Machine-learning estimates for materials that may not exist:

ML-r2SCAN with hybrid band edges run on interface between Sc0.8Zr0.2O1.6 and Ge (remark: a learned potential made the glass; this method failed a lab check) finished: conduction band discontinuity (barrier for electrons) = 2.55 eV
ML-r2SCAN with hybrid band edges run on interface between Si0.8Be0.2O1.8 and InAlAs2 (remark: a learned potential made the glass; this method failed a lab check) finished: conduction band discontinuity (barrier for electrons) = 3.46 eV
ML-r2SCAN with hybrid band edges run on interface between La0.7B0.3O1.09N0.27 and single-layer WSe2 (remark: a learned potential made the glass; this method failed a lab check) finished: conduction band discontinuity (barrier for electrons) = 2.68 eV
ML-r2SCAN with hybrid band edges run on amorphous Zr2Sb2O9 on GaN (remark: a learned potential made the glass; this method failed a lab check) finished: conduction band discontinuity (barrier for electrons) = 0.61 eV
ML-r2SCAN with hybrid band edges run on interface between N0.6Hf0.4O2.3 and 4H-SiC (remark: a learned potential made the glass; this method failed a lab check) finished: conduction band discontinuity (barrier for electrons) = 1.17 eV
ML-r2SCAN with hybrid band edges run on interface between Hf0.7Ti0.3O2 and GaN (remark: a learned potential made the glass; this method failed a lab check) finished: conduction band discontinuity (barrier for electrons) = 1.25 eV
ML-r2SCAN with hybrid band edges run on interface between Ge0.8Al0.2O1.9 and AlGaAs2 (remark: a learned potential made the glass; this method failed a lab check) finished: conduction band discontinuity (barrier for electrons) = 0.31 eV
ML-r2SCAN with hybrid band edges run on interface between Sc0.6Si0.4O1.03N0.44 and InGaAs2 (remark: a learned potential made the glass; this method failed a lab check) finished: conduction band discontinuity (barrier for electrons) = 2.91 eV
ML-r2SCAN with hybrid band edges run on interface between AlGaO3 and InGaAs2 (remark: a learned potential made the glass; this method failed a lab check) finished: conduction band discontinuity (barrier for electrons) = 1.65 eV
ML-r2SCAN with hybrid band edges run on amorphous Be0.6Hf0.4O1.4 on Ge (remark: a learned potential made the glass; this method failed a lab check) finished: conduction band discontinuity (barrier for electrons) = 3.24 eV
ML-r2SCAN with hybrid band edges run on interface between Er0.7Si0.3O1.65 and Si (remark: a learned potential made the glass; this method failed a lab check; 4f levels left out) finished: conduction band discontinuity (barrier for electrons) = 1.98 eV
ML-r2SCAN with hybrid band edges run on interface between Si0.8Dy0.2O1.9 and GaN (remark: a learned potential made the glass; this method failed a lab check; 4f levels left out) finished: conduction band discontinuity (barrier for electrons) = 3.54 eV